Machine-learning estimates (not first-principles results):

[ML-r2SCAN+rVV10 with HSE06 band edges] Ru(0001) on KTaO3(110) (cubic perovskite structure): Ec − EF at the interface = -0.07 eV
[ML-r2SCAN+rVV10 with HSE06 band edges] LaGaO3(120) with a Ta(110) overlayer: Ec − EF at the interface = 1.73 eV
[ML-r2SCAN+rVV10 with HSE06 band edges] Ta2O5(100) with a TiN(001) overlayer: Ec − EF at the interface = 0.46 eV
[ML-r2SCAN+rVV10 with HSE06 band edges] Sn(100) on Bi2O3(−101) (bismite structure): Ec − EF at the interface = 1.28 eV